Machine-learned estimates follow: all values approximate what the named method would give, and none is a calculation or measurement. Some random noise has been added.

We consider the Ag_i defect at the plane of contact between TiIr and Si(110) (remark: an idealized interface), for which the ML-r2SCAN meta-GGA dopant segregation energy (best interface site relative to the semiconductor interior, negative if the interface is preferred) is about -2.0 eV.
Modelling the P_Si substitutional defect at the interface between Pt3Si and SiGe(001) (remark: an idealized interface) with ML-r2SCAN meta-GGA, one finds that the segregation energy (best interface site versus semiconductor bulk, negative values favour pile-up) is about -1.1 eV.
According to ML-HSE06 hybrid DFT, the interstitial trapping energy for the complex formed when the Ag_i defect joins a single Be3V defect in α-germanium (remark: all defects neutral) equals 3.1 eV.
The work of separation (relaxed separated slabs minus the joined interface, per unit area, with the impurity on its preferred side) obtained with ML-r2SCAN meta-GGA for a film of In(101) on V-terminated VB2(0001) (aluminium diboride structure) with H impurities at 8.6e14 cm⁻² at the interface (remark: not checked against measurements) is about 1.55 J/m2.
Within the ML-r2SCAN meta-GGA approximation, the relaxed work of separation (impurity left on the energetically preferred surface) for Au(001) deposited over a sheet density of 2.8e14 Zr atoms per cm² on Pd2Si(11-21) (Fe2P structure) (remark: not checked against measurements) takes the value 1.4 J/m2.
Our ML-r2SCAN meta-GGA estimate of the separation energy per unit area (after relaxation, impurity kept on the side that minimizes the energy) for the Cr(110)/N-terminated Ti3AlN(001) (antiperovskite structure) interface with Ti at an areal density of 12.9 nm^-2 (remark: not checked against measurements) is about 3.4 J/m2.
For Sr on Cu's site next to interstitial Sc in Cu2O (Pn-3m), the binding energy (positive if they attract) (between neutral defects) expected from ML-HSE06 hybrid DFT is 1.14 eV.
Note that the ML-HSE06 hybrid DFT E_bind (neutral pair from neutral constituents, isolated defects minus complex) for Y on Ge's site next to interstitial Fe in zinc-blende SiGe (F-43m, an ordered alloy) is 2.16 eV.
The ML-HSE06 hybrid DFT value of the binding energy (positive if they attract) (between neutral defects) for a nearest-neighbor Be_B–Mg_B pair in BN (F-43m, no. 216) is about 0.90 eV.
Applied to the Cu interstitial complexed with Co on a lattice site in diamond-cubic Ge, ML-HSE06 hybrid DFT gives the Eb for neutral defects (isolated defects minus complex) as about 1.4 eV.
Density functional theory with ML-r2SCAN meta-GGA puts the interface segregation energy (lowest-energy interface site minus semiconductor bulk site) for the Se-on-Si substitution placed at the Sc2Pt (relaxed from COD 2106085)-on-Si(110) interface (remark: an idealized interface) at -1.8 eV.
